Learned estimates of DFT results for known or invented materials (not simulated directly).

| crystal | symmetry | case | theory | remark | result |
|---|---|---|---|---|---|
| Ba2Sn6AuSe4S3 | Amm2 | - | ML-r2SCAN+rVV10 | - | elastic tensor component C11 73 GPa |
| Mg4PtO6 | R-3c | at T = 300 K | ML-r2SCAN | - | heat-capacity-weighted anharmonic phonon linewidth as a percentage of frequency 2.02 |
| Ba2CaO3 | Immm | barium-site vacancy, at the chemical potential limit most favorable to the defect | ML-r2SCAN with HSE06 band edges | further charges may be stable | defect formation energy at the valence band maximum (q = 0) 2.87 eV |
| Y5RhAg9 | I4 | - | ML-r2SCAN | - | tensile modulus 81 GPa |
| Sc4CuSbPt16 | P21 | - | ML-r2SCAN | - | intensity reflection coefficient at 633 nm 55.8 % |
| SrCo2Al2 | P3m1 | - | ML-r2SCAN | - | bandgap calculated with spin–orbit coupling (SOC) 0.00 eV |
| BeZnSeS | P63/mmc | - | ML-r2SCAN | - | longitudinal wave velocity 5.41 km/s |
| ZrAg3Ga | Imma | - | ML-r2SCAN | - | lowest bulk plasmon energy 11.5 eV |
| La2Rh3ZnSi2 | P3m1 | - | ML-r2SCAN | - | Pugh's ductility index (B/G) 2.90 |
| Th2Sc5Co4Si3Ge4 | I4/mmm | - | ML-r2SCAN | - | energy gain of the FM state over the most stable alternative spin configuration -3 meV per magnetic atom |
| Ti3NbC2N2 | P4/mmm | - | ML-r2SCAN | - | −Re(ε)/Im(ε) at a wavelength of 633 nm 0.34 |
| As3CoGa | P1 | - | ML-r2SCAN | - | percentage of solar radiation absorbed by an opaque slab 52.0 % |
| La3Pt2Se | Imm2 | - | ML-r2SCAN | - | minimum Drude plasma frequency over polarization directions 1.84 eV |
| Zr2Ti3Ge4 | Pnma | - | ML-r2SCAN | - | N(EF) 0.537 per eV per atom |
| MoAs2Pb2O10 | P-3m1 | - | ML-r2SCAN+U+rVV10 | - | energy of the next conduction band above the lowest one 0.65 eV |
| aluminum tantalate (010) [Pbcn] on gallium phosphide (110) [F-43m] | - | - | ML-r2SCAN+rVV10 | - | interface dipole -0.78 eV |
| V3PbAl2 | P63/mmc | - | ML-r2SCAN | - | vibrational Helmholtz free energy at 600 K -119 meV per atom |
| RbCr5S8 | C2/m | at T = 300 K | ML-r2SCAN+rVV10 | - | κph 5.6 W m⁻¹ K⁻¹ |
| TaMn2Ga2 | I4/mmm | - | ML-r2SCAN | - | elastic tensor component C33 206 GPa |
| SrMgRh2Ga2 | P-3m1 | - | ML-r2SCAN | - | elastic tensor component C13 42 GPa |
| Fr2Mn9AuS2O20 | P-1 | - | ML-r2SCAN+U | - | predicted smallest direct gap 1.23 eV |
| Pm-3m CoGa(110) on P-3m1 SnSe2(0001) | - | - | ML-r2SCAN+rVV10 | - | shortest interatomic distance across the interface 2.30 Å |
| Li8NbO6 | P-1 | - | ML-r2SCAN | - | vibrational Helmholtz free energy at 100 K 75.5 meV per atom |
| ZnPt2Sn2 | C2/m | - | ML-r2SCAN | - | imaginary part of the interband dielectric function at 1.25 eV 25.3 |